Estimated by a model fitted to DFT

[surrogate HSE06] ZrO2 (P21/c), migration of interstitial nitrogen, monoclinic, charge +5: hopping barrier for long-range diffusion = 1.66 eV